# Machine-learning estimates for known or invented materials

Task: estimate the ML-DFT (r2SCAN) result for Gd2W2O9 (space group Pbcn) (at 300 K).
Answer: isotopically pure lattice thermal conductivity 3.17 W m-1 K-1

Task: estimate the ML-DFT (r2SCAN) result for BaYAl4Ir3Ru (space group Pc).
Answer: bulk modulus B0 90 GPa

Q: What does ML-hybrid DFT (HSE06) give for C9H11NO5 (space group P2_1)?
A: The predicted band gap Eg is 4.67 eV.

Task: estimate the ML-DFT-PBEsol result for BaTaNiS3 (space group Pm).
Answer: predicted band gap Eg 0.00 eV

Q: What does ML-DFT (r2SCAN) give for amorphous Ta38Fe44Y18 (remark: a learned potential made the glass)?
A: The formation energy E_f is 0.22 eV atom⁻¹.

Q: What does ML-DFT (r2SCAN) give for amorphous SiO2/HfO2 with a mixed-oxide dipole layer (50% Ca, 50% Sn, 3.6×10¹⁴ cations/cm²) (remark: a learned potential made the glass; this method failed a lab check; the HfO2 is largely crystalline)?
A: The Vth shift is -0.467 V.

Q: What does ML-HSE06 + spin-orbit coupling give for the junction between Si0.125Ge0.875 and In0.4375Al0.5625As0.5P0.5 grown on GaAs(110) (remark: this method failed a lab check)?
A: The valence band discontinuity ΔEv (positive if higher in the first layer) is 0.95 eV.

Task: estimate the ML-r²SCAN+U result for SrZnCr(PO4)2 (space group P-3).
Answer: predicted band gap Eg 2.59 eV

Q: What does ML-r²SCAN+rVV10 give for amorphous Si56K44 oxide (remark: a learned potential made the glass)?
A: The volumetric mass density is 2.35 g/cm³.

Q: What does ML-DFT (r2SCAN) give for a-HfO2 covered by Sc3Ti (remark: a learned potential made the glass; this method failed a lab check)?
A: The effective metal work function is 3.37 eV.

Q: What does ML-DFT (r2SCAN) give for Fe8P (space group P63/mmc)?
A: The bulk modulus B0 is 166 GPa.

Q: What does ML-r²SCAN with hybrid band edges give for amorphous Ti0.9Zr0.1O2 on 3C-SiC (remark: a learned potential made the glass; this method failed a lab check)?
A: The conduction band discontinuity ΔEc (positive if higher in the insulator) is 0.77 eV.

Task: estimate the ML-r²SCAN+rVV10 result for N24F40O2 (space group P-1).
Answer: conduction-band effective mass 11.4 m_0

Task: estimate the ML-r²SCAN+rVV10 result for a film of antifluorite Ir2P (110) on cubic YNiBi (110), coincidence cell 3 (remark: this method failed a lab check).
Answer: W_sep 2.89 J m⁻²

Q: What does ML-r²SCAN with HSE06 band edges give for an antimony substitutional on gallium in TlGa19As20 (space group I-4) (remark: further charges may be stable)?
A: The E(0/-) - E_VBM is 1.43 eV.

Task: estimate the ML-r²SCAN+rVV10 result for amorphous SiO2–MgO–ZrO2 (41 mol% SiO2, 35 mol% MgO, 24 mol% ZrO2) (remark: a learned potential made the glass).
Answer: Young's modulus E 102 GPa

Task: estimate the ML-DFT (r2SCAN) result for DyTm7Al32Ni8 (space group P-6m2).
Answer: rigidity modulus 73 GPa

Task: estimate the ML-RPBE result for Mn2Ni3NbO8(01-12) surface (space group R-3m).
Answer: *OH adsorption energy ΔE from RPBE -0.06 eV

Q: What does ML-DFT (r2SCAN) give for MgGeB2O6 (space group P2_1)?
A: The high-frequency dielectric constant is 3.10.

Task: estimate the ML-DFT (r2SCAN) result for V3Al on amorphous ZrO2 (remark: a learned potential made the glass; this method failed a lab check).
Answer: effective metal work function 3.90 eV

Task: estimate the ML-hybrid DFT (HSE06) result for calcium lanthanum sulfide (CaLa2S4) (space group I-42d).
Answer: predicted band gap Eg 3.08 eV

Task: estimate the ML-r²SCAN+rVV10 result for the (11-23) surface of MnPdTe3 (space group R-3).
Answer: surface formation energy 0.51 J m⁻²

Q: What does ML-DFT (r2SCAN) give for KRu2O6 (space group Fd-3m)?
A: The predicted band gap Eg is 0.00 eV.

Q: What does ML-r²SCAN+rVV10 with HSE06 band edges give for the Cu3Au (111)/LiGaO2 (100) interface?
A: The barrier height ΦBn is 2.05 eV.